Estimates from a network trained on simulations (not first-principles results).

Compound; Functional; Remark; Result
Si/Si0.6875Ge0.28125Sn0.03125 (substrate: Ge(110)); ML-HSE06 with spin–orbit coupling; this method failed a lab check; valence band offset (Si relative to Si0.6875Ge0.28125Sn0.03125) -0.2 eV
In0.625Al0.125Ga0.25Sb/In0.5Al0.25Ga0.25Sb (substrate: InSb(001)); ML-HSE06 with spin–orbit coupling; this method failed a lab check; valence band offset (In0.625Al0.125Ga0.25Sb relative to In0.5Al0.25Ga0.25Sb) 0.0 eV
Al0.9375Ga0.0625As0.5P0.5/GaAsSb (Sb fraction 0.5625) (substrate: In0.0625Ga0.9375As(001)); ML-HSE06 with spin–orbit coupling; this method failed a lab check; valence band offset (Al0.9375Ga0.0625As0.5P0.5 relative to GaAs0.4375Sb0.5625) -1.4 eV
InGaSb (In fraction 0.4375)/In0.625Al0.375As0.75Sb0.25 (substrate: GaSb(001)); ML-HSE06 with spin–orbit coupling; this method failed a lab check; valence band offset (In0.4375Ga0.5625Sb relative to In0.625Al0.375As0.75Sb0.25) 0.7 eV
In0.8125Ga0.1875As0.4375P0.5625/MgSe0.875Te0.125 on InP(001); ML-HSE06 with spin–orbit coupling; this method failed a lab check; valence band offset (In0.8125Ga0.1875As0.4375P0.5625 relative to MgSe0.875Te0.125) 1.1 eV
In0.0625Al0.125Ga0.8125N/AlN (substrate: GaN(0001)); ML-HSE06 with spin–orbit coupling; this method failed a lab check; valence band offset (In0.0625Al0.125Ga0.8125N relative to AlN) 0.5 eV
GaAsSb (Sb fraction 0.875)/AlSb (substrate: InP(001)); ML-HSE06 with spin–orbit coupling; this method failed a lab check; valence band offset (GaAs0.125Sb0.875 relative to AlSb) 0.4 eV
In0.125Al0.875As0.4375P0.5625/AlP on GaAs(001); ML-HSE06 with spin–orbit coupling; this method failed a lab check; valence band offset (In0.125Al0.875As0.4375P0.5625 relative to AlP) 0.2 eV
Al0.4375Ga0.5625As/In0.5625Al0.25Ga0.1875As on In0.25Ga0.75P(001); ML-HSE06 with spin–orbit coupling; this method failed a lab check; valence band offset (Al0.4375Ga0.5625As relative to In0.5625Al0.25Ga0.1875As) -0.3 eV
In0.1875Al0.75Ga0.0625As/InGaAs (In fraction 0.6875) (substrate: GaAs(001)); ML-HSE06 with spin–orbit coupling; this method failed a lab check; valence band offset (In0.1875Al0.75Ga0.0625As relative to In0.6875Ga0.3125As) -0.6 eV
AlAsSb (Sb fraction 0.5)/InAsP (P fraction 0.6875) (substrate: GaAs(001)); ML-HSE06 with spin–orbit coupling; this method failed a lab check; valence band offset (AlAs0.5Sb0.5 relative to InAs0.3125P0.6875) 0.3 eV
AlP/GaSb on ZnTe(001); ML-HSE06 with spin–orbit coupling; this method failed a lab check; valence band offset (AlP relative to GaSb) -1.1 eV
GaP/Al0.75Ga0.25As0.875P0.125 (substrate: Si0.25Ge0.75(001)); ML-HSE06 with spin–orbit coupling; this method failed a lab check; valence band offset (GaP relative to Al0.75Ga0.25As0.875P0.125) 0.2 eV
Hg0.5625Mg0.4375S0.625Se0.375/ZnSeTe (Te fraction 0.5) (substrate: MgS(001)); ML-HSE06 with spin–orbit coupling; this method failed a lab check; valence band offset (Hg0.5625Mg0.4375S0.625Se0.375 relative to ZnSe0.5Te0.5) -0.8 eV
GaPSb (Sb fraction 0.8125)/In0.6875Al0.1875Ga0.125As (substrate: GaSb(001)); ML-HSE06 with spin–orbit coupling; this method failed a lab check; valence band offset (GaP0.1875Sb0.8125 relative to In0.6875Al0.1875Ga0.125As) 0.5 eV
InAlAs (In fraction 0.25)/AlGaAs (Al fraction 0.9375) (substrate: GaAs(001)); ML-HSE06 with spin–orbit coupling; this method failed a lab check; valence band offset (In0.25Al0.75As relative to Al0.9375Ga0.0625As) 0.2 eV
In0.3125Al0.375Ga0.3125As0.4375P0.5625/Al0.3125Ga0.6875As0.6875P0.3125 (substrate: GaAs(001)); ML-HSE06 with spin–orbit coupling; this method failed a lab check; valence band offset (In0.3125Al0.375Ga0.3125As0.4375P0.5625 relative to Al0.3125Ga0.6875As0.6875P0.3125) -0.2 eV
In0.6875Al0.1875Ga0.125As/CdSSe (Se fraction 0.5625) (substrate: InP(001)); ML-HSE06 with spin–orbit coupling; this method failed a lab check; valence band offset (In0.6875Al0.1875Ga0.125As relative to CdS0.4375Se0.5625) 0.9 eV
AlAsSb (Sb fraction 0.125)/AlAs0.5P0.1875Sb0.3125 (substrate: In0.625Al0.375As(001)); ML-HSE06 with spin–orbit coupling; this method failed a lab check; valence band offset (AlAs0.875Sb0.125 relative to AlAs0.5P0.1875Sb0.3125) -0.1 eV
GaAs/AlGaSb (Al fraction 0.0625) (substrate: GaAs(001)); ML-HSE06 with spin–orbit coupling; this method failed a lab check; valence band offset (GaAs relative to Al0.0625Ga0.9375Sb) -1.1 eV
AlGaAs (Al fraction 0.375)/InGaP (In fraction 0.4375) (substrate: In0.625Ga0.375As0.375P0.625(001)); ML-HSE06 with spin–orbit coupling; this method failed a lab check; valence band offset (Al0.375Ga0.625As relative to In0.4375Ga0.5625P) 0.2 eV
GaSb/SiGe (Ge fraction 0.375) (substrate: GaAs(001)); ML-HSE06 with spin–orbit coupling; this method failed a lab check; valence band offset (GaSb relative to Si0.625Ge0.375) 0.9 eV
InP/Cd0.875Mg0.125S0.625Se0.375 on InP(001); ML-HSE06 with spin–orbit coupling; this method failed a lab check; valence band offset (InP relative to Cd0.875Mg0.125S0.625Se0.375) 0.7 eV
In0.4375Ga0.5625P0.4375Sb0.5625/InAlAs (In fraction 0.375) (substrate: GaAs0.5625Sb0.4375(110)); ML-HSE06 with spin–orbit coupling; this method failed a lab check; valence band offset (In0.4375Ga0.5625P0.4375Sb0.5625 relative to In0.375Al0.625As) 0.8 eV